Surrogate-model predictions

Calculations on the (Fe_{Si} + Vac_{O}) complex in α-quartz SiO2 with ML-estimated HSE yield a complex binding energy for neutral pair from neutral constituents (energy released on pairing) of 2.42 eV.
With ML-predicted r²SCAN, we obtain for palladium hopping between interstitial positions in SnO [P4/nmm] (tetragonal, neutral charge state) a migration barrier of 0.71 eV.
With ML-estimated HSE, we obtain for diffusion of silicon-site chromium via silicon vacancies in Si [Fd-3m] (diamond-cubic, 2- charge state) a migration barrier of 1.75 eV.
Calculations on diffusion of hafnium-site boron via hafnium vacancies in HfO2 [Pca2_1] (polar orthorhombic, 5- charge state) with estimated r²SCAN yield a migration barrier of 1.83 eV.
Calculations on the (Cl_{Si} + Cu_{i}) complex in 4H-SiC [P6_3mc] with surrogate HSE yield a complex binding energy for Fermi energy at mid-gap (energy released on pairing) of 0.6 eV.
With estimated HSE, we obtain for the (Hf_{Zn} + Li_{i}) complex in zincite (ZnO) a complex binding energy for Hf_{Zn}⁺² + Li_{i}⁺¹ ⇌ (Hf_{Zn}-Li_{i})⁺³ (energy released on pairing) of -0.93 eV.
With ML-HSE, we obtain for the (B_{Ge} + C_{i}) complex in diamond-cubic Ge [Fd-3m] (remark: shallow levels aren't counted) an acceptor level (0/-1) above E_v of 0.52 eV.
With ML-estimated HSE, we obtain for a vacancy of La next to interstitial Co in hexagonal La2O3 [P-3m1] (remark: shallow levels aren't counted) a triple acceptor level (-2/-3) above E_v of 4.56 eV.